Estimated by a model fitted to DFT

According to ML-predicted r2SCAN+rVV10, Pm-3m TbHg(110) deposited on Im-3m Mo(110) has a separation work of 3.21 J/m².
According to ML-predicted r2SCAN+rVV10, Immm Nb$_3$B$_4$(001) deposited on P6$_3$/mmc Ru(0001) has a separation work of 4.93 J/m².
According to ML-predicted r2SCAN+rVV10, Im-3m Ta(110) deposited on Pnma IrSi(010) has a separation work of 4.94 J/m².
According to ML-predicted r2SCAN+rVV10, P-31m Ta2N(11-2-1) on I4/mcm Co2B(110) has a separation work of 4.49 J/m².